These calculated values have been blurred a little, so none is exact

wurtzite AlN (space group P63mc), Si on Al's site next to a vacancy of N by approximate hybrid DFT (HSE06) → E_bind for (Si_Al–Vac_N)[0] from Si_Al[+1] + Vac_N[-1] (energy released on pairing) 1.29 eV